All values below are estimates from a machine-learned model of what the named method would give, not calculations or measurements. Some random noise has been added.

Checked the ML-predicted r2SCAN film-substrate work of separation (including relaxation, with the impurity remaining on the surface where it is more stable) for the Co(0001)/TiO2-ended SrTiO3(001) (cubic perovskite structure) boundary decorated with Si at an areal density of 5.3 nm^-2 (remark: not checked against measurements) and got about 1.50 J/m2.
The ML-predicted r2SCAN+rVV10 data give the impurity-modified work of separation for an overlayer of Pt(111) on Li2SiO3(100) (lithium metasilicate structure) with a sheet density of 3.0e14 S atoms per cm² at the buried interface (remark: this method failed a lab check: a work of adhesion's change between two substrates) as 0.5 J/m².
What does ML-predicted r2SCAN give for the relaxed adhesion energy (work per area to split the interface, minimized over which surface keeps the impurity) of the Cr(110)/X2 oxyorthosilicate-type Y2SiO5(001) interface after the addition of 3.5 atoms of Zr per square nanometre (remark: not checked against measurements)? 2.1 J/m².
In the case of a film of Os(0001) on fluorite-type CaF2(111) with Si at 0.54 monolayer coverage at the interface (remark: this method failed a lab check: a work of adhesion's change between two substrates), the relaxed separation work (lower of the values for leaving the impurity on the film or on the substrate) from ML-predicted r2SCAN+rVV10 is 0.6 J/m².
At the ML-predicted r2SCAN level, the relaxed work of adhesion for the interface between Y(0001) and HfC(001) (rock salt structure) containing 2.8 atoms/nm² of O (remark: not checked against measurements) is 2.17 J/m².
We report the ML-predicted r2SCAN+rVV10 work of adhesion (energy per area to part the interface into relaxed surfaces, leaving the impurity where the energy is lower) for the Pb(111)/MgO(110) (rock salt structure) junction incorporating 4.0 F atoms per square nanometre (remark: this method failed a lab check: a work of adhesion's change between two substrates) as about 1.8 J/m².
For Hf(0001) on polar orthorhombic hafnia-type ZrO2(210) with Cl at 3.4 atoms per nm² between them (remark: this method failed a lab check: a work of adhesion's change between two substrates), the ML-predicted r2SCAN+rVV10 relaxed work of separation (impurity left on the energetically preferred surface) is 1.10 J/m2.
Turning to NiAl(110)/molybdenum disilicide-type MoSi2(001) with an amount of Si equivalent to 0.90 ML between film and substrate (remark: not checked against measurements), the ML-predicted r2SCAN film-substrate work of separation (including relaxation, with the impurity remaining on the surface where it is more stable) amounts to 1.75 J/m².
We report the ML-predicted r2SCAN+rVV10 work of separation for M′-fergusonite-type YTaO4(010) coated with Ir(111), with an amount of Al equivalent to 1/2 ML at the boundary (remark: this method failed a lab check: a work of adhesion's change between two substrates) as 1.5 J/m².
Estimated work of separation (relaxed separated slabs minus the joined interface, per unit area, with the impurity on its preferred side) for the Ir(111)/ruthenium diboride-type OsB2(210) boundary decorated with 1/3 ML of C (remark: not checked against measurements) (ML-predicted r2SCAN): about 2.4 J/m2.
In ML-predicted r2SCAN+rVV10, the relaxed separation work (lower of the values for leaving the impurity on the film or on the substrate) associated with Ru(0001) bonded to rhombohedral perovskite-type LaAlO3(10-14) with an amount of S equivalent to 0.60 ML in between (remark: this method failed a lab check: a work of adhesion's change between two substrates) is about 0.39 J/m2.
As for the Cu(001)/W5Si3-type W5Si3(101) interface with 11.6 atoms of N per square nanometre (remark: this method has passed no lab check, and failed one on pairs that react), the film-substrate work of separation (including relaxation, with the impurity remaining on the surface where it is more stable) with ML-predicted r2SCAN+rVV10 comes out at 2.11 J/m².
ML-predicted r2SCAN+rVV10 puts the relaxed interfacial work of separation for Au(111) on BaSO4(100) (baryte structure) with 6.1e14 atoms/cm² of H where the two meet (remark: this method failed a lab check: a work of adhesion's change between two substrates) at 0.40 J/m².
This section concerns Co(0001) in contact with tetragonal zirconia-type HfO2(001) across an interface containing 9.4e14 atoms/cm² of N (remark: not checked against measurements), whose work of separation after relaxation in ML-predicted r2SCAN is 0.47 J/m2.
For the Mg(0001)/Ti-ended Ti2AlN(0001) (211 MAX structure) junction incorporating H at 0.42 monolayer coverage (remark: not checked against measurements), the relaxed work of separation (impurity left on the energetically preferred surface) expected from ML-predicted r2SCAN is 2.1 J/m2.
Property: relaxed adhesion energy (work per area to split the interface, minimized over which surface keeps the impurity); system: La(111)/Ti-ended aluminium diboride-type TiB2(0001) with 10.5 atoms/nm² of H between film and substrate (remark: this method has passed no lab check, and failed one on pairs that react); ML-predicted r2SCAN+rVV10 value: 1.93 J/m².
ML-predicted r2SCAN+rVV10 | Cu3Au(111) in contact with Co2Si-type Ni2Si(101) across an interface containing 7.4e14 atoms/cm² of F (remark: this method has passed no lab check, and failed one on pairs that react) | relaxed separation work | about 1.2 J/m2
Here the work of separation (relaxed separated slabs minus the joined interface, per unit area, with the impurity on its preferred side) for the Ca(111)/B-ended CuAl2-type W2B(001) boundary decorated with 2/3 ML of Cl (remark: not checked against measurements) is given by ML-predicted r2SCAN as 1.89 J/m².
